A fitted model's guesses (not first-principles results).

ML-HSE06 hybrid DFT gives antisite Li on the Pb sublattice in LiPbB5O9 (P2_1/c) (remark: further charges may be stable) a transition level ε(0/−1) measured from the VBM of 1.1 eV.

ML-HSE06 hybrid DFT predicts that N at the O position in Sr2GeO4 (Pna2_1) (remark: further charges may be stable) has a transition level ε(0/−1) measured from the VBM of 2.7 eV.

ML-HSE06 hybrid DFT predicts that Ga at the Be position in BeCl2 (Ibam) (remark: further charges may be stable) has a transition level ε(0/−1) measured from the VBM of 4.3 eV.

ML-r²SCAN+rVV10 with HSE06 band edges predicts that B on As's site in Cd4Sb3As (Pc) (remark: further charges may be stable) has a transition level ε(0/−1) measured from the VBM of 0.0 eV.

ML-HSE06 hybrid DFT predicts that P at the Se position in In2Se2S (I4_1md) (remark: further charges may be stable) has a transition level ε(0/−1) measured from the VBM of 1.0 eV.

ML-r²SCAN with HSE06 band edges gives the N vacancy in BeAlGeN3 (Cc) (remark: further charges may be stable) a transition level ε(0/−1) measured from the VBM of 4.1 eV.

ML-r²SCAN with HSE06 band edges gives the Ag vacancy in AgZn2BiS4 (I-42m) (remark: further charges may be stable) a transition level ε(0/−1) measured from the VBM of 0.1 eV.

ML-DD-RSH-CAM gives an O self-interstitial in SrCaLa4Al4O14 (Cmcm) (remark: further charges may be stable) a transition level ε(0/−1) measured from the VBM of 3.4 eV.

ML-HSE06 hybrid DFT predicts that O vacancy in Ba2GaTaO6 (I4/m) (remark: further charges may be stable) has a transition level ε(0/−1) measured from the VBM of 4.7 eV.

ML-r²SCAN with HSE06 band edges gives Li at the O position in ScGaO3 (P-3) (remark: further charges may be stable) a transition level ε(0/−1) measured from the VBM of 4.7 eV.

ML-HSE06 hybrid DFT gives Ca on Ge's site in Ca8HfSi3Ge4As4N12 (F222) (remark: further charges may be stable) a transition level ε(0/−1) measured from the VBM of 0.5 eV.

ML-HSE06 hybrid DFT predicts that Li at the Mg position in MgZn2P2 (P-3m1) (remark: further charges may be stable) has a transition level ε(0/−1) measured from the VBM of 0.0 eV.

ML-r²SCAN+rVV10 with HSE06 band edges predicts that Ag at the Al position in ScAlAsN (P1) (remark: further charges may be stable) has a transition level ε(0/−1) measured from the VBM of 0.5 eV.

ML-r²SCAN with HSE06 band edges gives antisite Si on the Se sublattice in Al2SiSe (I-42d) (remark: further charges may be stable) a transition level ε(0/−1) measured from the VBM of 0.4 eV.

ML-r²SCAN+rVV10 with HSE06 band edges gives Ir at the Si position in Ag2ZnSiTe4 (I-4) (remark: further charges may be stable) a transition level ε(0/−1) measured from the VBM of 0.8 eV.

ML-r²SCAN with HSE06 band edges predicts that Li at the Zn position in ordered Cd0.8Zn0.2S (R3m) (remark: further charges may be stable) has a transition level ε(0/−1) measured from the VBM of 0.2 eV.

ML-DD-RSH-CAM gives Li at the Zn position in ordered ZnS0.5Se0.5 (P3m1) (remark: further charges may be stable) a transition level ε(0/−1) measured from the VBM of 0.3 eV.

ML-HSE06 hybrid DFT gives Ta at the W position in AgInW2O8 (P2/c) (remark: further charges may be stable) a transition level ε(0/−1) measured from the VBM of 0.6 eV.

ML-r²SCAN+rVV10 with HSE06 band edges gives N on Se's site in ZrSe2 (P43) (remark: further charges may be stable) a transition level ε(0/−1) measured from the VBM of 0.0 eV.

ML-HSE06 hybrid DFT gives As at the Se position in Zn2Cd4TeSe2S3 (P2_1) (remark: further charges may be stable) a transition level ε(0/−1) measured from the VBM of 0.6 eV.

ML-DD-RSH-CAM gives C at the Bi position in BiScTe3 (R3m) (remark: further charges may be stable) a transition level ε(0/−1) measured from the VBM of 0.0 eV.

ML-HSE06 hybrid DFT gives the Se vacancy in ZnInGaSe2S2 (C2) (remark: further charges may be stable) a transition level ε(0/−1) measured from the VBM of 2.3 eV.

ML-HSE06 hybrid DFT predicts that antisite As on the Sr sublattice in SrGeAs2 (I-42d) (remark: further charges may be stable) has a transition level ε(0/−1) measured from the VBM of 0.2 eV.

ML-r²SCAN with HSE06 band edges gives the Cu vacancy in CuAlS2 (I-42d) (remark: further charges may be stable) a transition level ε(0/−1) measured from the VBM of 0.3 eV.